Estimates, from a fitted model

Columns: ML-estimated energy gap [electron volts]; ML-estimated volume per atom [Å³]
HgBr4I0.1Cl1.9O6 = 2.99, 22.1
Nb6VSb3S25 = 1.28, 23.8
Cr2SiGeS6 = 1.24, 19.27
Te2PdCl6 = 1.68, 27.3
PbZr0.78Mn0.22O3 = 2.70, 13.84
ReOSe = 1.02, 15.30
Tm2W0.05Cr0.95FeO6 = 1.87, 11.09
Tl2Bi2B2Te7 = 0.65, 30.7
Tl6Cu(SeO5)2 = 2.31, 18.22
CTe3 = 0.90, 28.9
TlPbI2.9Sn0.1 = 2.04, 40.6
Bi0.74Dy0.26VO4 (I4_1/amd, tetragonal) = 2.64, 14.09
Sr3Gd2O7 = 4.41, 16.12
CuHgTeCl = 1.86, 26.0
CsGaGeS4 = 3.47, 28.1
Gd0.8La0.2H3 = 2.38, 10.45
CeAl9In3AsP12 = 1.76, 22.0
CsDyZnO3 = 4.38, 16.91
KSiB3S7 = 3.50, 20.6
Al0.98Cd0.01Sb0.99Te0.02 = 1.67, 29.1
Fe0.6Ba0.4AgO2 = 1.49, 14.84
V2Zn0.15Cu2.85O8 = 1.99, 12.01
Cu2SiO4 = 2.60, 10.56
AgCa2Nb3O10 = 3.31, 12.87